Predictions of a model fitted to DFT for possibly hypothetical materials (not first-principles results):

We ran ML-r²SCAN on Ni₄MgSc₃ [R3̄m, no. 166] and found that its intensity reflection coefficient at 650 nm is 48.2 %.

We ran ML-r²SCAN on BiNi₂P [Pbcm, no. 57] and found that its intensity reflection coefficient at 650 nm is 62.7 %.

When Au₄Ca₃Ge₄ [Immm, no. 71] is calculated with ML-r²SCAN, the intensity reflection coefficient at 650 nm is 51.0 %.

When AuMoCa₂ [P4/mmm, no. 123] is calculated with ML-r²SCAN, the intensity reflection coefficient at 650 nm is 60.4 %.

We ran ML-r²SCAN on V3Zn2 [I4/mmm] and found that its intensity reflection coefficient at 650 nm is 55.7 %.

When RuIr₂Ga₂Mg₁₆F₂ [F4̄3m, no. 216] is calculated with ML-r²SCAN, the intensity reflection coefficient at 650 nm is 57.7 %.

We ran ML-r²SCAN on Ti3Fe8Sn [R3m] and found that its intensity reflection coefficient at 650 nm is 59.3 %.

When Dy₂LuS₄ [Cmcm, no. 63] is calculated with ML-r²SCAN, the intensity reflection coefficient at 650 nm is 15.4 %.